Machine-learning estimates, not calculations

When a ScAl3 (111)/Ca3VN3 (010) stack is calculated with ML-estimated r2SCAN+rVV10 (remark: this method failed a lab check: work of separation), the ideal work of separation (W_sep) is 1.34 J/m2.
We ran ML-estimated r2SCAN+rVV10 on a NbSi2 (0001)/Bi2Te2Se (0001) stack (remark: this method failed a lab check: work of separation) and found that its ideal work of separation (W_sep) is 0.9 J/m2.